{"formula": "ZrLaSbO6", "sg": "P-31c", "case": "neutral O vacancy defect (Vac_O), oxygen chemical potential at its upper limit", "xc": "ML-r2SCAN", "formation energy E_f [eV]": 4.03}
{"formula": "ordered Ag2S0.5Se2Te0.5", "sg": "P213", "case": "neutral Ag vacancy defect (Vac_Ag), silver chemical potential at its upper limit", "xc": "ML-r2SCAN", "formation energy E_f [eV]": 0.77}
{"formula": "SnHgCu2Te2S2", "sg": "C2", "case": "neutral Cu vacancy defect (Vac_Cu), copper chemical potential at its upper limit", "xc": "ML-r2SCAN+rVV10", "formation energy E_f [eV]": 0.34}
{"formula": "BGaP2", "sg": "P-4m2", "case": "neutral P vacancy defect (Vac_P), phosphorus chemical potential at its upper limit", "xc": "ML-r2SCAN", "formation energy E_f [eV]": 3.82}
{"formula": "Sr4Ca3O7", "sg": "Immm", "case": "neutral Ca vacancy defect (Vac_Ca), calcium chemical potential at its upper limit", "xc": "ML-r2SCAN", "formation energy E_f [eV]": 8.26}
{"formula": "Hf2NbC3", "sg": "P-3m1", "case": "neutral Nb vacancy, Nb-rich", "xc": "ML-r2SCAN", "formation energy E_f [eV]": 6.15}
{"formula": "Hg8Ag5Zn3TeSe17", "sg": "R3m", "case": "neutral Ag vacancy defect (Vac_Ag), silver chemical potential at its upper limit", "xc": "ML-r2SCAN+rVV10", "formation energy E_f [eV]": 0.92}
{"formula": "In3AuCa", "sg": "I4mm", "case": "neutral Ca vacancy defect (Vac_Ca), calcium chemical potential at its upper limit", "xc": "ML-r2SCAN", "formation energy E_f [eV]": 2.64}
{"formula": "RuNi3Pm2Ge4", "sg": "P-4m2", "case": "neutral Pm vacancy defect (Vac_Pm), promethium chemical potential at its upper limit", "xc": "ML-r2SCAN", "formation energy E_f [eV]": 4.56}
{"formula": "PdLa2Si3", "sg": "P-3m1", "case": "neutral La vacancy, La-rich", "xc": "ML-r2SCAN+rVV10", "formation energy E_f [eV]": 4.51}
{"formula": "CrLu2Sb5", "sg": "Pnma", "case": "neutral Lu vacancy defect (Vac_Lu), lutetium chemical potential at its upper limit", "xc": "ML-r2SCAN", "formation energy E_f [eV]": 3.14}
{"formula": "Ca3NiW2", "sg": "Cm", "case": "neutral Ni vacancy defect (Vac_Ni), nickel chemical potential at its upper limit", "xc": "ML-r2SCAN", "formation energy E_f [eV]": 1.51}